# Approximate values from a learned model for real and hypothetical materials

When the interface between Ga0.8Mg0.2O1.4 and GaN is calculated with ML-r2SCAN with hybrid band edges (remark: a learned potential made the glass; this method failed a lab check), the electron barrier is 0.50 eV.

We ran ML-r2SCAN with hybrid band edges on the interface between SixHf1−xO2 (x = 0.8) and Si3Ge (remark: a learned potential made the glass; this method failed a lab check) and found that its electron barrier is 3.06 eV.

When the interface between Si0.6Er0.4O1.8 and 4H-SiC is calculated with ML-r2SCAN with hybrid band edges (remark: a learned potential made the glass; this method failed a lab check; 4f levels left out), the electron barrier is 1.83 eV.

When the interface between Al2Hf2O7 and GaAs is calculated with ML-r2SCAN with hybrid band edges (remark: a learned potential made the glass; this method failed a lab check), the electron barrier is 2.30 eV.

We ran ML-r2SCAN with hybrid band edges on the interface between Hf0.6Ba0.4O1.6 and SiGe (remark: a learned potential made the glass; this method failed a lab check) and found that its electron barrier is 2.03 eV.

We ran ML-r2SCAN with hybrid band edges on the interface between Al0.7Nb0.3O1.8 and 4H-SiC (remark: a learned potential made the glass; this method failed a lab check) and found that its electron barrier is 0.26 eV.

When the interface between Hf0.7Ga0.3O1.85 and Si is calculated with ML-r2SCAN with hybrid band edges (remark: a learned potential made the glass; this method failed a lab check), the electron barrier is 1.18 eV.

We ran ML-r2SCAN with hybrid band edges on amorphous Nd0.6Al0.4O1.5 on GaN (remark: a learned potential made the glass; this method failed a lab check; 4f levels left out) and found that its electron barrier is 1.82 eV.

We ran ML-r2SCAN with hybrid band edges on amorphous Zr0.8Ho0.2O1.9 on Ge (remark: a learned potential made the glass; this method failed a lab check; 4f levels left out) and found that its electron barrier is 2.27 eV.

When the interface between Al0.9Si0.1O1.55 and single-layer MoTe2 is calculated with ML-r2SCAN with hybrid band edges (remark: a learned potential made the glass; this method failed a lab check), the electron barrier is 1.54 eV.

We ran ML-r2SCAN with hybrid band edges on the interface between Y0.6P0.4O1.16N0.5 and Si (remark: a learned potential made the glass; this method failed a lab check) and found that its electron barrier is 2.21 eV.

We ran ML-r2SCAN with hybrid band edges on amorphous Hf1S1.71P0.19 on GaN (remark: a learned potential made the glass; this method failed a lab check) and found that its electron barrier is 0.96 eV.

When the interface between Hf0.8Mg0.2O1.8 and single-layer WSe2 is calculated with ML-r2SCAN with hybrid band edges (remark: a learned potential made the glass; this method failed a lab check), the electron barrier is 1.86 eV.

We ran ML-r2SCAN with hybrid band edges on amorphous Tm0.9Ta0.1O1.6 on 4H-SiC (remark: a learned potential made the glass; this method failed a lab check; 4f levels left out) and found that its electron barrier is 0.21 eV.

When the interface between Si0.9B0.1O1.95 and Ge7Sn is calculated with ML-r2SCAN with hybrid band edges (remark: a learned potential made the glass; this method failed a lab check), the electron barrier is 4.61 eV.

When amorphous Dy0.7Nb0.3O1.8 on monolayer WS2 is calculated with ML-r2SCAN with hybrid band edges (remark: a learned potential made the glass; this method failed a lab check; 4f levels left out), the electron barrier is 2.10 eV.